Predictions of a model fitted to DFT (not calculations).

Rb2PbMgF6 (space group Fm-3m) was studied in ML-r2SCAN shifted to the HSE06 gap, where its predicted absorption onset energy minus bandgap equals 0.13 eV. Within ML-r2SCAN+rVV10 shifted to the HSE06 gap, C14H18Ag2Cl4N2 (space group P-1) is found to have a predicted absorption onset energy minus bandgap of 0.10 eV. Within ML-r2SCAN+U shifted to the HSE06 gap, CaLaMnHfO6 (space group P1) is found to have a predicted absorption onset energy minus bandgap of 0.26 eV. CsPaAs2 (space group R-3m) was studied in ML-r2SCAN+rVV10 shifted to the HSE06 gap, where its predicted absorption onset energy minus bandgap equals 0.14 eV. Within ML-r2SCAN+rVV10 shifted to the HSE06 gap, Cs5NaO2Se (space group P4/mmm) is found to have a predicted absorption onset energy minus bandgap of 0.46 eV. C13H10Cl2N2O (space group C2/c) was studied in ML-r2SCAN+rVV10 shifted to the HSE06 gap, where its predicted absorption onset energy minus bandgap equals 0.06 eV. Within ML-r2SCAN shifted to the HSE06 gap, Cs7KI8O24 (space group R3m) is found to have a predicted absorption onset energy minus bandgap of 0.07 eV. C13H16Cl2O3 (space group P-1) was studied in ML-r2SCAN+rVV10 shifted to the HSE06 gap, where its predicted absorption onset energy minus bandgap equals 0.06 eV. Within ML-r2SCAN+rVV10 shifted to the HSE06 gap, BiRhBr2Cl4 (space group C2) is found to have a predicted absorption onset energy minus bandgap of 0.23 eV. C15H13IN2O (space group P1) was studied in ML-r2SCAN+rVV10 shifted to the HSE06 gap, where its predicted absorption onset energy minus bandgap equals 0.06 eV. Within ML-r2SCAN+rVV10 shifted to the HSE06 gap, BaCaMgTe3 (space group Cmcm) is found to have a predicted absorption onset energy minus bandgap of 0.65 eV. Ca3RhO6 (space group C2/m) was studied in ML-r2SCAN shifted to the HSE06 gap, where its predicted absorption onset energy minus bandgap equals 0.15 eV. Within ML-r2SCAN+rVV10 shifted to the HSE06 gap, KHSnS2 (space group C2/m) is found to have a predicted absorption onset energy minus bandgap of 0.20 eV. Within ML-r2SCAN shifted to the HSE06 gap, VO2(IO3) (space group P2) is found to have a predicted absorption onset energy minus bandgap of 0.13 eV. Within ML-r2SCAN+rVV10 shifted to the HSE06 gap, Rb3NaS2 (space group R-3c) is found to have a predicted absorption onset energy minus bandgap of 0.14 eV. RbPrP4O12 (space group C2/c) was studied in ML-r2SCAN shifted to the HSE06 gap (remark: 4f levels left out), where its predicted absorption onset energy minus bandgap equals 0.55 eV. Within ML-r2SCAN+rVV10 shifted to the HSE06 gap, RbYMgBr3Cl3 (space group P-31c) is found to have a predicted absorption onset energy minus bandgap of 0.06 eV. Within ML-r2SCAN+U shifted to the HSE06 gap, Mn3Cr2Nb(GeO4)6 (space group P1) is found to have a predicted absorption onset energy minus bandgap of 0.13 eV. Within ML-r2SCAN shifted to the HSE06 gap, Ba6La2LuIn3O15 (space group P2_1) is found to have a predicted absorption onset energy minus bandgap of 0.36 eV. Within ML-r2SCAN shifted to the HSE06 gap, Rb3GdF6 (space group C2/m) is found to have a predicted absorption onset energy minus bandgap of 0.56 eV. Mg2CdMnO4 (space group I-42m) was studied in ML-r2SCAN+U shifted to the HSE06 gap, where its predicted absorption onset energy minus bandgap equals 0.20 eV. Within ML-r2SCAN+rVV10 shifted to the HSE06 gap, Ca3BeCdAs2S2 (space group R-3m) is found to have a predicted absorption onset energy minus bandgap of 0.62 eV. Within ML-r2SCAN+rVV10 shifted to the HSE06 gap, Sr4SnAs4 (space group P42/nmc) is found to have a predicted absorption onset energy minus bandgap of 0.46 eV. Within ML-r2SCAN+U shifted to the HSE06 gap, Li4NiFeSc4O10 (space group C2/c) is found to have a predicted absorption onset energy minus bandgap of 0.50 eV. Within ML-r2SCAN shifted to the HSE06 gap, Fr3BeH5 (space group I4/mcm) is found to have a predicted absorption onset energy minus bandgap of 0.17 eV. Within ML-r2SCAN+rVV10 shifted to the HSE06 gap, SiB4Ir2H4I3 (space group P-1) is found to have a predicted absorption onset energy minus bandgap of 0.16 eV. YGeF7 (space group Pmmn) was studied in ML-r2SCAN+rVV10 shifted to the HSE06 gap, where its predicted absorption onset energy minus bandgap equals 0.42 eV. Within ML-r2SCAN shifted to the HSE06 gap, NaLaZr2O6 (space group Imm2) is found to have a predicted absorption onset energy minus bandgap of 0.30 eV. Within ML-r2SCAN+U shifted to the HSE06 gap, KCrMo2O8 (space group P-3m1) is found to have a predicted absorption onset energy minus bandgap of 0.18 eV. K2NaBe2F7 (space group P-421m) was studied in ML-r2SCAN shifted to the HSE06 gap, where its predicted absorption onset energy minus bandgap equals 0.24 eV. Within ML-r2SCAN shifted to the HSE06 gap, β-BaZr(PO4)2 is found to have a predicted absorption onset energy minus bandgap of 0.32 eV. C8H6N6O5 (space group P-1) was studied in ML-r2SCAN+rVV10 shifted to the HSE06 gap, where its predicted absorption onset energy minus bandgap equals 0.06 eV.